Surrogate-model predictions

gallium phosphide (GaP), Ga-site Sr next to Ga-site Cd / estimated hybrid DFT (HSE06) / binding energy E_b for E_F at midgap (> 0 is attractive) -0.33 eV
alpha-aluminum oxide (space group R-3c), Cu interstitial next to Al-site Cd / ML-predicted hybrid DFT (HSE06) / binding energy E_b for (Cd_Al-Cu_i)^-2 formed from Cd_Al^-1 + Cu_i^-1 (> 0 is attractive) 0.24 eV